Estimated by a model fitted to DFT

BaS (100) with a K2PdCl4 (001) overlayer by surrogate r2SCAN+rVV10 → work of separation 0.28 J/m²
Pm-3m SrTl(100) on I-42d CuInS2(110) by surrogate r2SCAN+rVV10 (remark: this method failed a lab check: work of separation) → work of separation 1.64 J/m²